Values estimated by a neural network for known or invented materials (not calculations):

At the ML-r2SCAN level, CaAuZn₂Si (I4mm, #107) shows a reflectance (λ = 450 nm) of 55.1 %. According to ML-r2SCAN, ScHfCo₂Pd₄ (Amm2, #38) has a reflectance (λ = 450 nm) of 52.4 %. At the ML-r2SCAN level, Zr₄RuPd (Cmmm, #65) shows a reflectance (λ = 450 nm) of 56.2 %. According to ML-r2SCAN, Rh₂AuAl (P4/mmm, #123) has a reflectance (λ = 450 nm) of 54.2 %. According to ML-r2SCAN, Sr2Zn4InAs3 (P-4m2) has a reflectance (λ = 450 nm) of 48.2 %. At the ML-r2SCAN level, ZnPd₃ (Cmmm, #65) shows a reflectance (λ = 450 nm) of 57.6 %. According to ML-r2SCAN, Nd₃Mg₆Ga₉Ag₂Au₇ (P6̄m2, #187) has a reflectance (λ = 450 nm) of 55.9 %. At the ML-r2SCAN+rVV10 level, BaMgCuSb₂ (Cmc2₁, #36) shows a reflectance (λ = 450 nm) of 37.9 %. According to ML-r2SCAN, LiHf₈Os₃Ru₄ (R3̄m, #166) has a reflectance (λ = 450 nm) of 46.0 %. According to ML-r2SCAN, CrInSn (P4/nmm) has a reflectance (λ = 450 nm) of 59.1 %. At the ML-r2SCAN level, ZrCrB₄ (Immm, #71) shows a reflectance (λ = 450 nm) of 46.0 %. According to ML-r2SCAN, YRu₂Si (P6/mmm, #191) has a reflectance (λ = 450 nm) of 54.2 %. At the ML-r2SCAN level, La2MgAl2AgPt (R3m) shows a reflectance (λ = 450 nm) of 50.4 %. At the ML-r2SCAN level, LaCu₂Ag (R3̄, #148) shows a reflectance (λ = 450 nm) of 46.9 %. At the ML-r2SCAN level, MgZr₆Rh₅ (Immm, #71) shows a reflectance (λ = 450 nm) of 42.2 %. At the ML-r2SCAN level, LaYRu₄Si₄ (P4/mmm, #123) shows a reflectance (λ = 450 nm) of 41.8 %.